Properties predicted by machine learning for known or invented materials

formula	symmetry	system	theory	remark	result
CsScZnSnTe4	Cmcm	-	ML-DFT (r2SCAN)	-	r2SCAN-calculated ε_inf 10
NaFeGa4O8	Pm	-	ML-r²SCAN+U	-	CBM effective mass 10 m_e
MgO2	Pa-3	Co on Mg's site	an ML model of the study of a defect (r²SCAN, against HSE06's band edges)	further charges may be stable	E_f(defect) at E_F = (E_V + E_C)/2 for the most favorable chemical potentials 0.5 eV
CeYPaO6	Cmmm	(101) slab	ML-r²SCAN+U	-	ionization potential (IP) 6.5 eV
NaAl5Ti2O12	Pbam	-	ML-DFT (r2SCAN)	-	modulus of rigidity 96 GPa
C16H6O8Pb2	C2/m	I_{O}	ML-r²SCAN+rVV10 with HSE06 band edges	further charges may be stable	trap level E_t − E_v (+/0) 2.1 eV
Sr2CrCuSb2	P-6m2	-	ML-r²SCAN+rVV10	-	modulus of rigidity 33 GPa
chromium(110) coating on potassium tantalate (110) (cubic perovskite structure)	-	-	ML-r²SCAN+rVV10 with HSE06 band edges	-	n-type barrier height -0.3 eV
C19H18N2	P-1	(001) slab	ML-r²SCAN+rVV10	-	ionization potential (IP) 4.8 eV
amorphous tellurium germanium oxynitride (Ge/(Te+Ge) = 0.36, N/(N+O) = 0.42)	-	-	ML-r²SCAN+rVV10	a learned potential made the glass	E 50 GPa
Th3Zr4Al2Ga2	C2/m	-	ML-DFT (r2SCAN)	-	modulus of rigidity 44 GPa
YTiO3	Pnma	(100) surface	ML-DFT (r2SCAN)	-	E_surf 1.4 J/m²
WAuF	P-1	(110) surface	ML-DFT (r2SCAN)	-	E_surf 0.6 J/m²
Ta(110) on MoN(10−11) (δ-MoN structure)	-	-	ML-r²SCAN+rVV10	this method failed a lab check	W_sep 4.9 J/m²
Zr6Ga2Ni	I4/mmm	(001) surface	ML-DFT (r2SCAN)	-	E_surf 1.6 J/m²
cubic silicon(110)/orthorhombic calcium orthostannate (101) heterointerface	-	-	ML-r²SCAN+rVV10 with HSE06 band edges	-	VBM of the film relative to the substrate 2.9 eV